Learned estimates of DFT results for known or invented materials:

With ML-r2SCAN meta-GGA, we obtain for the Sr₃Lu/amorphous SiO₂ interface (remark: a learned potential made the glass) a unrelaxed work of separation of 3.3 J/m². Calculations on the interface of PbZrₓTi₁₋ₓO₃ (x = 0.25) with LaScₓY₁₋ₓO₃ (x = 0.75), pseudomorphic on NaSbO₃(001) with an ML model of a dielectric-dependent hybrid+SOC (remark: this method failed a lab check) yield an electron barrier from the first layer into the second of 2.9 eV.